Estimates for ideal, clean interfaces

crystal  functional  remark  work of separation (WoS) [J/m^2]
trigonal La2O2Se(0001) with a hexagonal Ru(10-11) overlayer  ML-estimated r²SCAN+rVV10  this method failed a lab check: work of separation  1.46
hexagonal Os(10-11) with a monoclinic Nb2Se(001) overlayer  ML-estimated r²SCAN+rVV10  -  2.9
cubic YPd3(110) with a hexagonal Ti2GaN(0001) overlayer  ML-estimated r²SCAN+rVV10  -  4.5
hexagonal Tm(0001) with a cubic Al(100) overlayer  ML-estimated r²SCAN+rVV10  -  2.76
cubic MgAg(111) with a tetragonal In(001) overlayer  ML-estimated r²SCAN+rVV10  -  1.74
monoclinic LaTaO4(100) with a cubic ScPt3(110) overlayer  ML-estimated r²SCAN+rVV10  this method failed a lab check: work of separation  1.87
P-31m CaSb2O6(11-20) on Pnma Ca2Sn(100)  ML-estimated r²SCAN+rVV10  -  2.32
cubic RbBr(100) with a cubic CoGa(110) overlayer  ML-estimated r²SCAN+rVV10  this method failed a lab check: work of separation  0.31
monoclinic Cu6Sn5(100) with a hexagonal LiPd(0001) overlayer  ML-estimated r²SCAN+rVV10  -  2.25
cubic ZrC(100) with a tetragonal Hf2Si(001) overlayer  ML-estimated r²SCAN+rVV10  -  3.65
cubic Ti3AlC(100) with a cubic Au(100) overlayer  ML-estimated r²SCAN+rVV10  -  3.86
orthorhombic Cu3Al(001) with a cubic BaNbO3(100) overlayer  ML-estimated r²SCAN+rVV10  -  1.77
tetragonal TlInSe2(100) with a cubic Mo(110) overlayer  ML-estimated r²SCAN+rVV10  this method failed a lab check: work of separation  2.06
orthorhombic BiInO3(100) with an orthorhombic SrHfO3(010) overlayer  ML-estimated r²SCAN+rVV10  -  1.29
cubic LiGa(110) with a tetragonal VNi3(101) overlayer  ML-estimated r²SCAN+rVV10  -  3.31
Fm-3m Ni(100) on Pnma Sb2Se3(100)  ML-estimated r²SCAN+rVV10  this method failed a lab check: work of separation  2.47
hexagonal YCu5(0001) with a trigonal TiSe2(0001) overlayer  ML-estimated r²SCAN+rVV10  -  1.71
rhombohedral NiS(10-11) with a cubic TiC(100) overlayer  ML-estimated r²SCAN+rVV10  -  1.77
I4/mcm Nb5Ge3(101) on P3121 GeO2(10-10)  ML-estimated r²SCAN+rVV10  this method failed a lab check: work of separation  3.58
tetragonal SmSF(001) with a cubic SrN2O6(100) overlayer  ML-estimated r²SCAN+rVV10  -  0.34
tetragonal CoSn2(110) with a cubic TmTl(110) overlayer  ML-estimated r²SCAN+rVV10  -  1.93
I4/mcm Hf2Si(001) on I-42m V3S(110)  ML-estimated r²SCAN+rVV10  -  3.57
cubic Nb3Pt(110) with an orthorhombic Ni2Ge(100) overlayer  ML-estimated r²SCAN+rVV10  -  4.13
rhombohedral Cr2O3(0001) with a tetragonal Ta2Ni(110) overlayer  ML-estimated r²SCAN+rVV10  this method failed a lab check: work of separation  4.55
hexagonal Hf(10-10) with a tetragonal FePt(001) overlayer  ML-estimated r²SCAN+rVV10  -  5.25